ML estimates

With ML-r2SCAN, we obtain for lithium tetrasilicate(011) surface (No. 2) a valence band maximum below the vacuum level of 6.59 eV.

With ML-r²SCAN+rVV10, we obtain for the (011) surface of LaAsSe3 (Pnma) a valence band maximum below the vacuum level of 5.17 eV.